Task: estimate the ML-r²SCAN, quasi-harmonic to first order result for orthorhombic Hf$_2$Ti$_3$Ge$_4$ [#62].
Answer: direction-averaged linear expansion coefficient α$_L$(300 K) computed with the r2SCAN functional 8.9 10⁻⁶/K

Task: estimate the ML-DFT-r2SCAN result for the (113) surface of MnNiRuZn [P4mm].
Answer: γ$_{surf}$ 2.14 J m⁻²